# Estimates from a network trained on simulations (not calculations)

Task: estimate the ML-DFT (r2SCAN) result for the (0001) surface of trigonal Na2CaS2 in P-3m1.
Answer: ionization potential 3.41 eV

Q: What does ML-r2SCAN+U give for the (10-1) surface of monoclinic V4Ni2Mo3Se9O12 in P21?
A: The ionization potential is 5.87 eV.

Task: estimate the ML-DFT (r2SCAN) result for the (102) surface of CdS in C2/c.
Answer: ionization potential 6.22 eV

Q: What does ML-DFT (r2SCAN) give for the (110) surface of Sr6NpZn3AtSe3O19 in C2/m?
A: The ionization potential is 4.09 eV.

Q: What does ML-r2SCAN+rVV10 give for the (01-12) surface of rhombohedral YScTe6Rh2W2 in R3?
A: The ionization potential is 4.60 eV.

Task: estimate the ML-DFT (r2SCAN) result for the (010) surface of triclinic K4Li4La3YTa4O20 in P-1.
Answer: ionization potential 4.17 eV

Q: What does ML-DFT (r2SCAN) give for the (010) surface of orthorhombic CaSi2Se5 in Pbam?
A: The ionization potential is 5.86 eV.

Task: estimate the ML-r2SCAN+rVV10 result for the (100) surface of tetragonal CdInAlTe4 in I-4.
Answer: ionization potential 5.57 eV

Q: What does ML-DFT (r2SCAN) give for the (011) surface of orthorhombic BaBeSiSe4 in Ama2?
A: The ionization potential is 5.71 eV.

Task: estimate the ML-r2SCAN+U result for the (111) surface of monoclinic Li4MnTiO6 in C2.
Answer: ionization potential 5.64 eV

Task: estimate the ML-DFT (r2SCAN) result for the (010) surface of monoclinic Sr7Fe6Bi4O26 in P21/c.
Answer: ionization potential 5.87 eV

Task: estimate the ML-DFT (r2SCAN) result for the (100) surface of monoclinic HfMoO4 in Pc.
Answer: ionization potential 5.06 eV

Q: What does ML-DFT (r2SCAN) give for the (010) surface of monoclinic Gd2TiO5 in P21/c?
A: The ionization potential is 6.35 eV.

Q: What does ML-r2SCAN+rVV10 give for the (131) surface of SiSeS in Cmmm?
A: The ionization potential is 6.08 eV.

Task: estimate the ML-DFT (r2SCAN) result for the (110) surface of pyrochlore Dy2Sn2O7 (remark: 4f levels left out).
Answer: ionization potential 5.27 eV

Task: estimate the ML-r2SCAN+rVV10 result for the (001) surface of YSeI in Pmmn.
Answer: ionization potential 6.55 eV